# A fitted model's guesses for possibly hypothetical materials (not first-principles results)

- rhombohedral V₄Mo₃Hf (space group R3m): ML-r2SCAN crystal density 9.2 g cm⁻³
- orthorhombic MoRuSi (space group Pnma): ML-r2SCAN crystal density 8.89 g cm⁻³
- Y32Mg3Ga21 (space group I4/mmm): ML-r2SCAN crystal density 5.20 g cm⁻³
- monoclinic Sc₇Zr₂TaIn₁₀ (space group C2/m): ML-r2SCAN crystal density 6.89 g cm⁻³
- Tm36ZnSi17C18 (space group P-6m2): ML-r2SCAN crystal density 8.51 g cm⁻³
- KScTi2Se2S4 (space group Pc): ML-r²SCAN+rVV10 crystal density 3.33 g cm⁻³
- tetragonal BaAgGaGe₂ (space group I4̄m2): ML-r2SCAN crystal density 6.73 g cm⁻³
- monoclinic Cs₃InSe₃ (space group C2/m): ML-r²SCAN+rVV10 crystal density 4.43 g cm⁻³